Machine-learning estimates, not calculations

crystal, functional, work of separation [J/m²]
Pm-3m TiIr3(100) on Fm-3m HfB12(111), surrogate r2SCAN+rVV10, 6
cubic RuSe2(100) with a tetragonal ThOTe(001) overlayer, surrogate r2SCAN+rVV10, 1.13